ML estimates for known or invented materials (not simulated directly)

Calculations on an amorphous SiO2/HfO2 gate stack with 75% Gd–25% Po oxide dipole layer with ML-DFT-r2SCAN (remark: a learned potential made the glass; this method failed a lab check; the HfO2 is largely crystalline) yield a Vth change of -0.723 V. Calculations on BeO_x-inserted amorphous SiO2/HfO2 at a cation dose of 3.6×10¹⁴ cm⁻² with ML-DFT-r2SCAN (remark: a learned potential made the glass; this method failed a lab check; the HfO2 is largely crystalline) yield a Vth change of 0.054 V. With ML-DFT-r2SCAN, we obtain for an amorphous SiO2/HfO2 gate stack with 75% Zr–25% Ga oxide dipole layer (remark: a learned potential made the glass; this method failed a lab check; the HfO2 is largely crystalline) a Vth change of -0.048 V. With ML-DFT-r2SCAN, we obtain for an amorphous SiO2/HfO2 gate stack with 75% La–25% Mo oxide dipole layer (remark: a learned potential made the glass; this method failed a lab check; the HfO2 is largely crystalline) a Vth change of -0.517 V. With ML-DFT-r2SCAN, we obtain for amorphous SiO2/HfO2 with an oxide layer of 50% Ba and 50% V (remark: a learned potential made the glass; this method failed a lab check; the HfO2 is largely crystalline) a Vth change of -0.775 V. With ML-DFT-r2SCAN, we obtain for amorphous SiO2/HfO2 with an oxide layer of 75% Pb and 25% Sc (remark: a learned potential made the glass; this method failed a lab check; the HfO2 is largely crystalline) a Vth change of -0.759 V. With ML-DFT-r2SCAN, we obtain for an amorphous SiO2/HfO2 gate stack with 75% Sr–25% P oxide dipole layer (remark: a learned potential made the glass; this method failed a lab check; the HfO2 is largely crystalline) a Vth change of -0.944 V. With ML-DFT-r2SCAN, we obtain for amorphous SiO2/HfO2 with an oxide layer of 50% Mo and 50% Zr (remark: a learned potential made the glass; this method failed a lab check; the HfO2 is largely crystalline) a Vth change of -0.177 V. Calculations on an amorphous SiO2/HfO2 gate stack with 75% Ac–25% Ge oxide dipole layer with ML-DFT-r2SCAN (remark: a learned potential made the glass; this method failed a lab check; the HfO2 is largely crystalline) yield a Vth change of -0.531 V. With ML-DFT-r2SCAN, we obtain for amorphous SiO2/HfO2 with an oxide layer of 75% Th and 25% La (remark: a learned potential made the glass; this method failed a lab check; the HfO2 is largely crystalline) a Vth change of -0.457 V. Calculations on an amorphous SiO2/HfO2 gate stack with 75% U–25% Ag oxide dipole layer with ML-DFT-r2SCAN (remark: a learned potential made the glass; this method failed a lab check; the HfO2 is largely crystalline) yield a Vth change of -0.366 V. With ML-DFT-r2SCAN, we obtain for an amorphous SiO2/HfO2 gate stack with 50% Rb–50% Ta oxide dipole layer (remark: a learned potential made the glass; this method failed a lab check; the HfO2 is largely crystalline) a Vth change of -1.183 V.